Surrogate-model predictions

According to ML-estimated HSE06, F on O's site next to Nb on Hf's site in monoclinic HfO2 (P21/c) has a binding energy (positive if they attract) (F_O(+1) + Nb_Hf(0) → F_O–Nb_Hf(+1)) of 0.04 eV. According to ML-HSE06, Hf on Si's site next to O on Si's site in α-quartz SiO2 (P3221) (remark: shallow levels aren't counted) has a transition level above valence band (0/-1) of 4.65 eV. At the ML-predicted HSE06 level, the Ti_Ga–O_Sb complex in gallium(III) antimonide (remark: shallow levels aren't counted) shows a transition level above valence band (+2/0) of 0.06 eV. According to ML-HSE06, Re migration by the interstitial mechanism in GaN (P63mc) (wurtzite, charge +1) has a migration barrier of 1.65 eV. According to ML-r2SCAN, the oxygen–vacancy pair moving on the silicon sublattice in carborundum (F-43m) (3C, q = +2) has a migration barrier of 7.38 eV. At the ML-estimated HSE06 level, La on Zr's site next to Re on Zr's site in monoclinic ZrO2 (P21/c) shows a binding energy (positive if they attract) (between neutral defects) of 3.36 eV. At the ML-HSE06 level, the Ni_i–Cd_Al complex in aluminium nitride (remark: shallow levels aren't counted) shows a transition level above valence band (0/-1) of 3.21 eV. According to surrogate HSE06, the Co_i–Re_Al complex in θ-aluminum(III) oxide (C2/m) (remark: shallow levels aren't counted) has a transition level above valence band (+4/+3) of 1.35 eV. According to ML-predicted HSE06, the F_i–Se_Si complex in elemental silicon has a binding energy (positive if they attract) (between neutral defects) of 1.52 eV. According to ML-predicted r2SCAN, the molybdenum–vacancy pair moving on the carbon sublattice in carbon (Fd-3m) (diamond-cubic, q = 0) has a migration barrier of 9.02 eV. At the estimated HSE06 level, interstitial H next to interstitial vanadium (V, which isn't a vacancy) in β-Ga2O3 (C2/m) shows a binding energy (positive if they attract) (H_i(+1) + vanadium_i(+3) → H_i–vanadium_i(+4)) of -0.85 eV. At the ML-estimated HSE06 level, diffusion of interstitial iodine in magnesium monoxide (q = -1) shows a migration barrier of 1.08 eV. According to surrogate HSE06, the Sn_Zn–S_O complex in zinc monoxide has a binding energy (positive if they attract) (S_O(0) + Sn_Zn(+1) + e⁻ → S_O–Sn_Zn(0)) of -0.01 eV.